Learned estimates of DFT results for possibly hypothetical materials (not simulated directly).

ML-DFT-r2SCAN gives Tl$_{2}$Te$_{2}$O$_{7}$ (space group P2/c, #13) a static dielectric constant of 24.6.
ML-DFT-HSE06 gives TiSn$_{7}$O$_{16}$ (titanium tin oxide) (space group Immm, #71) a static dielectric constant of 14.6.